# Approximate values from a learned model

With ML-r2SCAN+rVV10, we obtain for BiSeI (Pnma) a vibrational free energy (600 K) of -256 meV/atom.
With ML-r2SCAN meta-GGA, we obtain for Cs2PbO3 (P63/mcm) a vibrational free energy (600 K) of -159 meV/atom.
With ML-r2SCAN+U, we obtain for NaGdAg6O8 (Pm-3) a vibrational free energy (600 K) of -104 meV/atom.
Calculations on scheelite-type LaAsO$_{4}$ with ML-r2SCAN meta-GGA yield a vibrational free energy (600 K) of -48 meV/atom.
With ML-r2SCAN meta-GGA, we obtain for TcRu(SO4)2 (C2/m) a vibrational free energy (600 K) of -3 meV/atom.
With ML-r2SCAN+rVV10, we obtain for Be2Cu7Ge2Sb3Se17 (R-3) a vibrational free energy (600 K) of -176 meV/atom.
With ML-r2SCAN+U, we obtain for IrGaAsO6 (R32) a vibrational free energy (600 K) of -17 meV/atom.
With ML-r2SCAN+rVV10, we obtain for CuS2O5 (C2/c) a vibrational free energy (600 K) of -39 meV/atom.
Calculations on LaGaOS2 (Pca21) with ML-r2SCAN meta-GGA yield a vibrational free energy (600 K) of -113 meV/atom.
With ML-r2SCAN+U, we obtain for Co3Mo2H3O12 (C2/c) a vibrational free energy (600 K) of 6 meV/atom.
With ML-r2SCAN+U, we obtain for Sc$_{2}$FeSO$_{6}$ (P1) a vibrational free energy (600 K) of -29 meV/atom.
With ML-r2SCAN+rVV10, we obtain for ordered Ba$_{0.5}$Ca$_{0.5}$P (P-62m) a vibrational free energy (600 K) of -153 meV/atom.
Calculations on Sc$_{3}$GaS$_{6}$ (Cmc2$_{1}$) with ML-r2SCAN meta-GGA yield a vibrational free energy (600 K) of -109 meV/atom.
Calculations on Ba$_{7}$I$_{2}$F$_{12}$ (P-6) with ML-r2SCAN meta-GGA yield a vibrational free energy (600 K) of -164 meV/atom.
With ML-r2SCAN+rVV10, we obtain for Na2YBiS4 (P2/m) a vibrational free energy (600 K) of -157 meV/atom.
Calculations on ZrMoGe (Pnma) with ML-r2SCAN meta-GGA yield a vibrational free energy (600 K) of -129 meV/atom.
With ML-r2SCAN meta-GGA, we obtain for Sm$_{2}$IrO$_{5}$ (Pnma) a vibrational free energy (600 K) of -66 meV/atom.
With ML-r2SCAN meta-GGA, we obtain for GdTaO$_{4}$ (C2/c) a vibrational free energy (600 K) of -53 meV/atom.
Calculations on RbNbW$_{2}$O$_{9}$ (Cmm2) with ML-r2SCAN meta-GGA yield a vibrational free energy (600 K) of -61 meV/atom.
With ML-r2SCAN meta-GGA, we obtain for YIn$_{2}$GaGe$_{2}$Te$_{9}$ (C222$_{1}$) a vibrational free energy (600 K) of -232 meV/atom.
Calculations on SrCa$_{2}$Ni$_{2}$Pt$_{4}$S$_{12}$ (P2$_{1}$/c) with ML-r2SCAN meta-GGA yield a vibrational free energy (600 K) of -121 meV/atom.
Calculations on the neodymium gold scandium oxide NdAu3Sc4O12 (Im-3) with ML-r2SCAN meta-GGA yield a vibrational free energy (600 K) of -47 meV/atom.
With ML-r2SCAN+rVV10, we obtain for Rb$_{2}$CeBr$_{4}$Cl$_{2}$ (C2/m) a vibrational free energy (600 K) of -259 meV/atom.
With ML-r2SCAN meta-GGA, we obtain for SrYGaO4 (I4mm) a vibrational free energy (600 K) of -69 meV/atom.
With ML-r2SCAN meta-GGA, we obtain for Y2FeSe4 (Fd-3m) a vibrational free energy (600 K) of -185 meV/atom.
Calculations on CsZrF$_{5}$ (P2$_{1}$/c) with ML-r2SCAN meta-GGA yield a vibrational free energy (600 K) of -118 meV/atom.
Calculations on NH$_{4}$Co(HCO$_{2}$)Br$_{2}$ (C2/c) with ML-r2SCAN+U+rVV10 yield a vibrational free energy (600 K) of 71 meV/atom.
With ML-r2SCAN meta-GGA, we obtain for Sr2TiO4 (I4/m) a vibrational free energy (600 K) of -78 meV/atom.
With ML-r2SCAN meta-GGA, we obtain for La$_{2}$Si$_{2}$O$_{7}$ (P-1) a vibrational free energy (600 K) of -29 meV/atom.
Calculations on FeGeOsF$_{12}$ (P-1) with ML-r2SCAN+U+rVV10 yield a vibrational free energy (600 K) of -70 meV/atom.
Calculations on RbMgSb (P4/nmm) with ML-r2SCAN+rVV10 yield a vibrational free energy (600 K) of -210 meV/atom.
With ML-r2SCAN meta-GGA, we obtain for Nb$_{8}$Al$_{14}$Zn$_{7}$GePd (Cmcm) a vibrational free energy (600 K) of -108 meV/atom.